Predictions of a model fitted to DFT for materials that may not exist (not calculations):

ML-DFT-r2SCAN run on ScYSi (scandium yttrium silicide) (space group Cmcm), (151) face finished: γ_surf = 1.3 J/m^2
ML-r2SCAN+rVV10 run on Ga₂Si₂O₇ (space group C2/c) finished: electron effective mass m* = 0.4 m0
ML-DFT-r2SCAN run on UHf₂N₃ (uranium hafnium nitride) (space group Pnma), neutral N-site vacancy, nitrogen-rich environment finished: defect formation enthalpy ΔH_f = 3.9 eV
ML-DFT-HSE06 run on Ca(N3)2 (space group Fddd), interstitial H (remark: further charges may be stable) finished: E(0/-) - E_VBM = 2.9 eV
ML-r2SCAN+U and HSE06 run on Cs₃VMo₂(SO₄)₆ (space group P-1) finished: ε_s = 7
ML-DFT-r2SCAN run on Ca₂HfMn₂Ni₂Ge₃ (space group P2₁2₁2₁) finished: bulk elastic modulus = 85 GPa
ML-DFT-HSE06 run on Rb6Ta4S25 (space group C2/c) finished: estimated bandgap = 2.7 eV
ML-DFT-HSE06 run on ordered Sc₀.₂₅Al₀.₇₅N (space group Cm), Mg-for-Al substitution (remark: further charges may be stable) finished: E(0/-) - E_VBM = 0.7 eV
ML-r2SCAN+rVV10 run on Cs4Nd2HfZr2Cl16 (space group Pnma) finished: hole effective mass m_h* = 6 m0
ML-DFT-r2SCAN run on TmTe2 (space group Pnnm) finished: hole effective mass m_h* = 0.5 m0
ML-r2SCAN+rVV10 run on La₆In₆Pd₃Se₂₂ (lanthanum indium palladium selenide) (space group Pmn2₁), (100) face finished: γ_surf = 0.7 J/m^2
ML-DFT-HSE06 run on Ca₃Ga₂Cl₈ (calcium gallium chloride) (space group C2/m) finished: estimated bandgap = 5.1 eV